All values below are estimates from a machine-learned model of what the named method would give, not calculations or measurements. Some random noise has been added.

Estimated r2SCAN predicts the bulk-to-interface transfer energy (dopant energy at the best interface site minus that in the semiconductor) for Hf5Ga3 (relaxed from COD 1523286) on Si(001) with an extra Ru atom between lattice sites at the interface (remark: an idealized interface) to be -2.3 eV.
Entry for the 1NN complex of a single Te atom replacing S with an extra Mn atom on the monolayer in monolayer WS2: estimated HSE06 pair binding strength (energy by which the neutral pair lies below its separate neutral constituents) = 0.7 eV.
The predicted dopant segregation energy (positive if the dopant prefers the semiconductor interior to every interface site) for substitutional Se at the junction of Zr5Si3 and Si(111) (remark: an idealized interface), using estimated r2SCAN, is about -2.9 eV.
What does estimated HSE06 give for the defect binding energy (pair and separate parts all uncharged, positive means bound) of the H_i defect in the first coordination shell of one As atom in place of a host O atom in wurtzite ZnO? 2.3 eV.
Based on estimated r2SCAN, the segregation energy (negative when the best interface site is more stable than a site inside the semiconductor) for an extra Ti atom between lattice sites at the interface between PdIn (CsCl type) and Ge(001) (remark: an idealized interface) is estimated at -2.0 eV.
